Surrogate-model predictions for real and hypothetical materials (not simulated directly).

We ran ML-r²SCAN+U on Cr2 O20 Rb2 Sc4 V5 (space group C2/m, No. 12) and found that its compression modulus is 94 GPa.
We ran ML-r²SCAN+rVV10 with HSE06 band edges on orthorhombic perovskite-structured CaZrO₃(001) covered by Mg(0001) and found that its electron injection barrier is 0.9 eV.
We ran ML-r²SCAN+rVV10 on Ca1 Cu1 F4 (space group Pnma, No. 62) and found that its compression modulus is 83 GPa.
When NaTlTeXe2Br10 (space group P-31c) is calculated with ML-r²SCAN+rVV10, the electron band mass is 1.2 m0.